Surrogate-model predictions

ML-estimated HSE06 run on zinc-blende AlAs, Nb_int with charge +3 finished: long-range migration barrier = 1.8 eV
ML-estimated HSE06 run on hafnon, HfSiO4, +1 state of the As_O–V_O complex finished: diffusion barrier = 2.71 eV
ML-r2SCAN run on Pt in Fm-3m, S migration by the vacancy mechanism, fcc, on Pt's site, paired with a vacancy of Pt finished: energy barrier for diffusion (excluding formation) = 0.69 eV
surrogate r2SCAN run on SrTiO3 in I4/mcm, +6 state of Te_int, tetragonal finished: long-range migration barrier = 2.73 eV